Properties predicted by machine learning for known or invented materials:

Compound  Symmetry  System  Theory  Remark  Result
MgTi2O5  Cmcm, no. 63  v_O×, O-rich  ML-r2SCAN  -  defect formation energy 5.58 eV
CaAgGa  C2/m  (131) surface  an ML model of the study of adsorption in HSE06 (starting from r²SCAN's structures)  -  adsorption energy of S by HSE06 -2.06 eV
ZrMn6Ge6  P6/mmm  neutral Zr vacancy, Zr-rich  ML-r2SCAN  -  defect formation energy 3.23 eV
SiCdIn2  P4/mmm  (101) surface  ML-r2SCAN  -  surface energy 0.38 J/m2
Mg2Ti3S8  C2/m, no. 12  -  ML-r²SCANh  -  static permittivity 56.0
P63mc MoN(10-10) on Pnma CaTiO3(010)  -  -  ML-r²SCAN+rVV10  this method failed a lab check  work of separation 2.26 J/m²
C2B5O9I  P-4m2, no. 115  -  ML-r2SCAN  -  mean electron mass 5.1 m_e
Ti(0001) deposited on ZrN(001) (rock salt type)  -  -  ML-r²SCAN+rVV10  this method failed a lab check  work of separation 3.30 J/m²
La2Sr4PtAl3  P-4m2, no. 115  -  ML-r2SCAN  -  plasma frequency 2.26 eV
CoPt3Si8  Pm-3m, no. 221  -  ML-r2SCAN  -  plasma frequency 4.69 eV
Ni2TaIn  Fm-3m, no. 225  (110) facet  ML-r2SCAN  -  surface energy 1.87 J/m2
CrRh in contact with a-HfSiO4, interfacial oxygen 7 nm⁻²  -  -  ML-r2SCAN  a learned potential made the glass  unrelaxed work of separation 1.27 J/m²
Ir2AgB2  P3_221, no. 154  -  ML-r2SCAN  -  plasma frequency 2.41 eV
KNaCeBr6  P-31c, no. 163  -  ML-r²SCAN+rVV10  -  hole mass 11.8 m_e
amorphous Se51Ge28Ti16Ta5 oxide  -  -  ML-r²SCAN+rVV10  a learned potential made the glass  formation energy -1.70 eV/atom
FeB4/ZnO(10-10) metal-semiconductor junction  -  -  ML-r²SCAN with HSE06 band edges  this method failed a lab check  electron barrier -0.21 eV
monolayer BiOI supported on TaSe2  -  -  ML-r²SCAN+rVV10  -  unrelaxed work of separation 0.24 J/m²
Ba3SbP  C2/m, no. 12  -  ML-HSE06  -  predicted band gap 1.09 eV
Ir2Si/β-Ga2O3(-201) metal-semiconductor junction  -  -  ML-r2SCAN  -  interface energy 0.92 J/m²
amorphous Sb13Ge12Se75  -  -  ML-r²SCAN+D3  a learned potential made the glass  formation energy -0.09 eV/atom
Ni4TeS3  Pm, no. 6  (001) facet  ML-r²SCAN+rVV10  -  surface energy 0.49 J/m2
Tl15Mo3Rh2F30  R-3, no. 148  -  ML-r²SCAN+U and HSE06  -  electronic permittivity 3.32
MgCdSe2  P1  at 300 K  ML-r²SCAN+rVV10  -  isotopically pure lattice thermal conductivity 4.0 W/(m K)
Sc  Fm-3m, no. 225  dilute Pt dopant  ML-r2SCAN  -  heat of solution from its element -2.36 eV